# Values estimated by a neural network for known or invented materials

When the (0001) face of Ca$_4$RhAu$_3$ (R$\bar{3}$m, no. 166) is calculated with ML-DFT (r2SCAN), the work function Φ is 2.8 eV. We ran ML-DFT (r2SCAN) on the (0001) face of Tl$_3$Sb$_2$I$_9$ (P$\bar{3}$m1, no. 164) and found that its E$_{vac}$ − E$_{VBM}$ is 6.0 eV. We ran ML-DFT (r2SCAN) on Ca$_{76}$Fe$_9$B$_{15}$ metallic glass (at.%) (remark: a learned potential made the glass; the modulus is about 15% above a fully relaxed glass's) and found that its elastic modulus (E) is 21 GPa. We ran ML-r2SCAN+rVV10 on Rb$_2$Zn$_2$Se$_2$S (P$\bar{1}$, no. 2) and found that its average electron effective mass is 0.27 m_0. We ran ML-r2SCAN+rVV10 on amorphous Te68Zr32 oxynitride with 50% N (remark: a learned potential made the glass) and found that its elastic modulus (E) is 60 GPa. We ran ML-DFT-LDA on the (0 0 1) face of MgHf$_4$N$_5$ (I4/m, no. 87) and found that its surface energy σ is 1.8 J/m^2. We ran ML-r2SCAN+rVV10 on NaV$_2$Mo$_3$H$_{12}$N$_{12}$ (Pna2$_1$, no. 33) and found that its estimated band-gap energy is 0.1 eV. We ran ML-r2SCAN with HSE06 band edges on the PdIn/Si(111) contact, with segregated Al (remark: this method failed a lab check) and found that its barrier height Φ$_{Bn}$ is 0.7 eV. When Li3BiTi (P4/nmm) is calculated with ML-r2SCAN+rVV10, the ΔE$_f$ is -0.3 eV per atom. When the NbAl$_3$/InAlP$_2$(001) contact is calculated with ML-r2SCAN with HSE06 band edges (remark: this method failed a lab check), the barrier height Φ$_{Bn}$ is 0.9 eV. When a-La$_{0.39}$Al$_{0.34}$Ta$_{0.27}$O$_{0.885}$N$_{0.59}$ is calculated with ML-r2SCAN+rVV10 (remark: a learned potential made the glass), the elastic modulus (E) is 103 GPa. When Ti2NiRhAs2 (R3m) is calculated with ML-DFT (r2SCAN), the plasma energy is 1.9 eV. When amorphous Ge33Sb9Te29Se29 is calculated with ML-r2SCAN+D3 (remark: a learned potential made the glass), the per-atom formation energy is -0.1 eV per atom. We ran ML-DFT (r2SCAN) on Pt$_3$Rh/a-Al$_2$O$_3$ (remark: a learned potential made the glass) and found that its unrelaxed W$_{ad}$ is 1.2 J/m^2. We ran ML-r2SCAN with HSE06 band edges on Al on Sn's site in Cu2CdSnS4 (I-42m) (remark: further charges may be stable) and found that its (0/-1) CTL above the VBM is 0.0 eV. We ran ML-r2SCAN+U on a neutral O vacancy ($\mathrm{Vac_{O}}$) in Y$_5$V$_2$O$_{12}$ (C2/m, no. 12) (O-rich regime) and found that its formation energy is 3.9 eV. When the (0 0 1) face of Sc$_8$Sb$_4$As$_3$ (C2/m, no. 12) is calculated with ML-DFT (r2SCAN), the surface energy σ is 0.7 J/m^2. We ran ML-hybrid DFT (HSE06) on Na$_3$Ti$_2$SO$_7$ (P2/c, no. 13) and found that its estimated band-gap energy is 2.6 eV. When Tb$_9$NbOs$_3$PdRh$_4$ (P$\bar{4}$m2, no. 115) is calculated with ML-DFT (r2SCAN) (remark: 4f levels left out), the estimated band-gap energy is 0.0 eV. When La$_7$Al$_4$B$_{36}$ (I4/mmm, no. 139) is calculated with ML-DFT (r2SCAN), the shear modulus μ is 104 GPa. We ran ML-DFT (r2SCAN) on Pt$_3$Ru/a-Al$_2$O$_3$ (remark: a learned potential made the glass) and found that its unrelaxed W$_{ad}$ is 1.3 J/m^2. When CaCuAs$_2$ (Amm2, no. 38) is calculated with ML-DFT (r2SCAN), the plasma energy is 5.0 eV. When Ti2Mn3Ge (P63/mmc) is calculated with ML-DFT (r2SCAN), the plasma energy is 2.0 eV. We ran ML-DFT (r2SCAN) on Nd2GaP2 (P63/mmc) and found that its room-temperature resistivity is 43 μΩ·cm. We ran ML-DFT (r2SCAN) on Pu$_{16}$NO$_3$ (Imm2, no. 44) and found that its ΔE$_f$ is -1.1 eV per atom. We ran ML-r2SCANh on Mg$_8$Pa$_8$V$_3$PO$_{32}$ (P$\bar{1}$, no. 2) and found that its ΔE$_f$ is -3.4 eV per atom. We ran ML-DFT (r2SCAN) on KNaEuTaO$_5$ (P4/nmm, no. 129) (temperature: 300) and found that its mean κ$_{lat}$ at 300 K with no phonon–isotope scattering (r2SCAN phonon BTE) is 2.9 W/(m K). We ran ML-r2SCAN+rVV10 on a-(TiO$_2$)$_{0.518}$(ZrO$_2$)$_{0.446}$(Bi$_2$O$_3$)$_{0.036}$ (remark: a learned potential made the glass) and found that its elastic modulus (E) is 125 GPa. When AlNiF6 (P-1) is calculated with ML-r2SCAN+U, the effective mass (holes) is 7 m_0. When trigonal La$_2$O$_3$(0001) grown on TiO$_2$(110) (P4$_2$/mnm) is calculated with ML-r2SCAN+rVV10 with HSE06 band edges, the valence-band offset (film minus the substrate) is 0.3 eV. We ran ML-DFT (r2SCAN) on crystalline Al$_3$W/a-HfO$_2$ (remark: a learned potential made the glass; this method failed a lab check) and found that its effective work function (EWF) is 3.7 eV. When OsZn (Pm-3m) is calculated with ML-DFT (r2SCAN), the shear modulus μ is 81 GPa.